BiNaO8TeW (I-4) was studied in ML-r2SCAN shifted to the HSE06 gap+SOC, where its n (E ∥ c, λ = 589 nm) equals 2.18.
Y9InGe3S21 (R3) was studied in ML-r2SCAN shifted to the HSE06 gap, where its n (E ∥ c, λ = 589 nm) equals 2.69.
Within ML-r2SCAN+rVV10 shifted to the HSE06 gap, monazite-type thorium orthosilicate is found to have a n (E ∥ c, λ = 589 nm) of 1.89.
Within ML-r2SCAN shifted to the HSE06 gap, CdK2Nb2O7 (I4/mmm) is found to have a n (E ∥ c, λ = 589 nm) of 2.15.
Within ML-r2SCAN+rVV10 shifted to the HSE06 gap, ordered Cs0.5Rb0.5CdAlTe3 (C2/c) is found to have a n (E ∥ c, λ = 589 nm) of 2.62.
Within ML-r2SCAN shifted to the HSE06 gap, Sr18Ca12Cu15N25 (P21/m) is found to have a n (E ∥ c, λ = 589 nm) of 2.76.
CdO6TeTi (P-31c) was studied in ML-r2SCAN shifted to the HSE06 gap, where its n (E ∥ c, λ = 589 nm) equals 1.97.
KNdO2 (R-3m) was studied in ML-r2SCAN shifted to the HSE06 gap, where its n (E ∥ c, λ = 589 nm) equals 1.81.
Within ML-r2SCAN shifted to the HSE06 gap, Cu6K2O7 (P4_2/mnm) is found to have a n (E ∥ c, λ = 589 nm) of 2.06.
K2HfSi3O9 (P63/m) was studied in ML-r2SCAN shifted to the HSE06 gap, where its n (E ∥ c, λ = 589 nm) equals 1.62.
Within ML-r2SCAN+U+rVV10 shifted to the HSE06 gap, CeNiH6 (P-31m) is found to have a n (E ∥ c, λ = 589 nm) of 3.81.
Within ML-r2SCAN+U shifted to the HSE06 gap, CoFe14NiO16 (P4/mmm) is found to have a n (E ∥ c, λ = 589 nm) of 2.33.
Within ML-r2SCAN shifted to the HSE06 gap, GeHgO6U (P-31c) is found to have a n (E ∥ c, λ = 589 nm) of 2.15.
K8OSe3 (I4/mmm) was studied in ML-r2SCAN+U shifted to the HSE06 gap, where its n (E ∥ c, λ = 589 nm) equals 1.90.
Within ML-r2SCAN+rVV10 shifted to the HSE06 gap, Ag4BaTe3 (Cmcm) is found to have a n (E ∥ c, λ = 589 nm) of 3.73.
GeLu2MgO6 (R-3) was studied in ML-r2SCAN+U shifted to the HSE06 gap, where its n (E ∥ c, λ = 589 nm) equals 1.94.
Ca2GeSe3 (Immm) was studied in ML-r2SCAN+rVV10 shifted to the HSE06 gap, where its n (E ∥ c, λ = 589 nm) equals 3.01.
Within ML-r2SCAN shifted to the HSE06 gap, NbO6Rb3Sr2 (Fddd) is found to have a n (E ∥ c, λ = 589 nm) of 1.89.
Ca3ZnFe4O10 (Pca21) was studied in ML-r2SCAN shifted to the HSE06 gap, where its n (E ∥ c, λ = 589 nm) equals 2.11.
Within ML-r2SCAN shifted to the HSE06 gap, Ag2GeS2Te (Cmc2_1) is found to have a n (E ∥ c, λ = 589 nm) of 3.30.
In2MgO15Sr2V4 (P-6m2) was studied in ML-r2SCAN shifted to the HSE06 gap, where its n (E ∥ c, λ = 589 nm) equals 2.08.
Within ML-r2SCAN+U+rVV10 shifted to the HSE06 gap, CsI6RhV (P312) is found to have a n (E ∥ c, λ = 589 nm) of 2.23.
K2ThP2 (P-3m1) was studied in ML-r2SCAN shifted to the HSE06 gap, where its n (E ∥ c, λ = 589 nm) equals 2.91.
CoGaIn2O6 (Amm2) was studied in ML-r2SCAN shifted to the HSE06 gap, where its n (E ∥ c, λ = 589 nm) equals 2.13.